Output of a DFT surrogate (not simulated directly).

When C3H18N3Na3O9S3 in R-3 is calculated with ML-r2SCAN+rVV10, the m_e* is 2.5 mₑ.